# Values estimated by a neural network for materials that may not exist (not calculations)

Formula, Space group, System, Functional, Remark, Result
K2VSbSe2S3, "Ama2, No. 40", -, ML-r²SCAN+rVV10, -, predicted bandgap energy 1.61 eV
Sr2MoO4, Fd-3m, -, ML-DFT (r2SCAN), -, predicted bandgap energy 0.94 eV
hexagonal TaB2(10-12)/cubic KMgF3(100), -, -, ML-r²SCAN+rVV10, this method failed a lab check, work of separation W_sep 0.99 J m⁻²
GaAlSb2, "I-42d, No. 122", "Ga(Al) defect, optimal growth conditions for forming the defect", ML-r²SCAN with HSE06 band edges, further charges may be stable, formation energy (EF = Eg/2) -0.03 eV
AgYSbO6, P312, (0001) surface, ML-DFT (r2SCAN), -, IP 7.43 eV
CdGaON, "Pca21, No. 29", Ge(Ga) defect, ML-hybrid DFT (HSE06), further charges may be stable, transition level ε(+1/0) measured from the VBM 1.66 eV
Ti2Tl2NiPb4ICl17, "P-1, No. 2", -, ML-r²SCAN+U+rVV10, -, predicted bandgap energy 1.75 eV
Cs2CaMgAs2, "P-4m2, No. 115", -, ML-r²SCAN+rVV10, -, CBM effective mass 0.259 m_0
amorphous Co75P12Nb13, -, -, ML-DFT (r2SCAN), a learned potential made the glass, per-atom formation energy -0.07 eV/atom
CaY16Mg7Pt2Rh14, "R-3, No. 148", -, ML-DFT (r2SCAN), -, predicted bandgap energy 0.00 eV
Cu2AgSbO4, "P63/mmc, No. 194", calculated at 300 K, ML-r²SCAN+U, -, isotopically pure κph 11.5 W m⁻¹ K⁻¹
amorphous HfO2–Lu3Y interface, -, -, ML-DFT (r2SCAN), a learned potential made the glass; this method failed a lab check, effective work function (EWF) 3.33 eV
F-terminated diamond(110) covered by NbCrN, -, -, ML-r²SCAN with HSE06 band edges, this method failed a lab check, barrier height ΦBn 0.89 eV
CoIn2CrO6, "P1, No. 1", -, ML-r²SCAN+U, without LO-TO splitting, highest Γ-point phonon frequency 655 cm-1
MoIn2O6, "C2/c, No. 15", "(100) face, from the bulk band edges", ML-DFT (r2SCAN), -, IP 7.47 eV
AuCrSe2, "R3m, No. 160", "v(Au)^{0} defect, in the gold-rich limit", ML-r²SCAN+rVV10, -, defect formation energy 0.29 eV
"amorphous ZrO2–Ni3Bi interface, with 2 interfacial O atoms per nm²", -, -, ML-DFT (r2SCAN), a learned potential made the glass, unrelaxed W_sep 1.18 J m⁻²
MgAl2O4(001) (spinel structure) with a Ce(001) overlayer, -, -, ML-r²SCAN+rVV10 with HSE06 band edges, -, barrier height ΦBn 1.90 eV
ScNb4Se8, "C2/m, No. 12", -, ML-r²SCAN+rVV10, -, heat of formation -1.21 eV/atom
ZnS0.1875Se0.8125/AlAs on InP(001), -, -, ML-HSE06 with spin–orbit coupling, this method failed a lab check, ΔEv (ZnS0.1875Se0.8125 relative to AlAs) -0.45 eV
LaY0.75Al0.25O3/K0.5Ag0.5Ta0.75Sb0.25O3 heterostructure on LaAlO3(001), -, -, an ML model of a dielectric-dependent hybrid with spin–orbit coupling, this method failed a lab check, ΔEc (K0.5Ag0.5Ta0.75Sb0.25O3 relative to LaAl0.25Y0.75O3) -2.80 eV
"a-SiO2/(Ba,Sn)Ox/a-HfO2 (interlayer with Ba:Sn = 50:50 and 3.6×10¹⁴ cations cm⁻²)", -, -, ML-DFT (r2SCAN), a learned potential made the glass; this method failed a lab check; the HfO2 is largely crystalline, Vth shift -0.796 V
I4/mmm Ba4As2O(001) on R-3c ZnCO3(10-14), -, -, ML-r²SCAN+rVV10 with HSE06 band edges, -, ΔEv (Ba4As2O relative to ZnCO3) 3.91 eV
YLuO3/PbSnO3 on Ba0.5Pb0.5SnO3(001), -, -, an ML model of a dielectric-dependent hybrid with spin–orbit coupling, this method failed a lab check, ΔEv (YLuO3 relative to PbSnO3) -0.14 eV
Li3LaS3, Pna21, -, ML-hybrid DFT (HSE06), -, ion-clamped dielectric constant 4.76
Hf7C, "R-3, No. 148", (0001) face, ML-DFT (r2SCAN), -, specific surface energy 2.00 J m⁻²
amorphous Al2O3–Sr3Hf interface, -, -, ML-DFT (r2SCAN), a learned potential made the glass, unrelaxed W_sep 2.68 J m⁻²
Cd(10-10)/1L-phosphorene junction, -, -, ML-r²SCAN+rVV10 with HSE06 band edges, this method failed a lab check, barrier height ΦBn 0.32 eV
Sc2MnSb4Pd15, P-1, (-111) surface, ML-r²SCAN+rVV10, -, workfunction 4.56 eV
ScTiMg2C3N, "P21/m, No. 11", -, ML-DFT (r2SCAN), -, predicted bandgap energy 0.00 eV
Ga2O3, C2/m, Cr on Ga's site, ML-hybrid DFT (HSE06), further charges may be stable, transition level ε(0/-1) measured from the VBM 4.38 eV
CdGeAs2, "I-42d, No. 122", "O(As) defect, optimal growth conditions for forming the defect", ML-r²SCAN+rVV10 with HSE06 band edges, further charges may be stable, formation energy (EF = Eg/2) 1.72 eV